## PrY6Sc2Cl15 in P-1, no. 2
ML-r2SCAN+rVV10 results
remark: 4f levels left out
estimated dE_g/d ln V: 0.54 eV

## Ba2Mg2CdHgSe4S2 in Cmc21, no. 36
ML-r2SCAN+rVV10 results
estimated dE_g/d ln V: -1.35 eV

## CdAs2S4 in Cc, no. 9
ML-r2SCAN+rVV10 results
estimated dE_g/d ln V: 1.84 eV

## CaBeSe2 in I-42d, no. 122
ML-DFT-r2SCAN results
estimated dE_g/d ln V: 3.22 eV